Estimates, from a fitted model

# ML-estimated modulus of compression [GPa]; ML-estimated volume per atom [Å³]; ML-estimated melting temperature [kelvins]
dizirconium carbide (Zr2C) [#194], 137 17.0 2500
SbTe3, 28.7 33 730
Mg0.33Mn0.67Cr2O4, 198 10.6 2300
Sb14TcI15.2Br0.8, 17.5 38 590
barium diboride (BaB2), 65 18.4 1900
CaFe0.98Mn0.02AsF [#67], 75 16.4 1400
Ru2IrSn, 265 15.0 2000
TaNb2, 181 18.1 2800
V0.97Sb1.92O0.08 [#140], 88 20 1200
YNi3B, 150 12.5 1600
ReTe2, 42.6 25 1400
Al10S2Tb, 76 18.7 1200
Rb3TbCl6, 16.1 35 1100
Pd3Ga4, 128 15.8 1100
Cs3K2Cl2F11, 17.5 19.9 560
Ag0.44Ge0.56, 79 18.8 650
scandium(II) oxide (ScO), 173 11.3 2700
Sr3Ge2MoO9, 118 13.3 1800
RbHoF4, 49.2 16.9 1300
TiSb2O7, 141 12.0 1600
B7Sb2H9Ge2 [Pna21], 18.4 13.5 550
InAgBi4O8, 68 15.8 1200
ErSiPd, 125 18.0 1900
Mg0.99Mn0.01O2H2, 40.8 8.2 1000
Ir0.72Os0.28 [P63/mmc], 367 14.0 2700
Bi0.71Sb1.29Te3, 38.5 32 860
BVO4 [#63], 43.5 11.7 1100
PrAgGe, 82 22 1600
HPt, 215 8.8 1000
Zn0.7Cd0.3Te0.92, 46.9 29 1300
NaRu4, 190 15.3 1700
Ni2C, 218 9.2 1400